Values estimated by a neural network:

Q: What does ML-r2SCAN+rVV10 give for the Mg(0001)/1L-WSi$_{2}$N$_{4}$ junction?
A: The work per unit area to rigidly separate the interface is 0.2 J m-2.

Q: What does ML-r2SCAN give for the (110) surface of CsNd$_{3}$S$_{10}$ (space group No. 14)?
A: The surface energy is 0.4 J m-2.

Q: What does ML-HSE06 give for an O self-interstitial in Ba$_{3}$SiGe$_{2}$As$_{6}$O$_{24}$ (space group No. 113) (remark: further charges may be stable)?
A: The donor level (+/0) above E$_{v}$ is 1.7 eV.

Task: estimate the ML-r2SCAN result for MnCuGa$_{2}$ (space group No. 162).
Answer: ω$_{p}$ 5.2 eV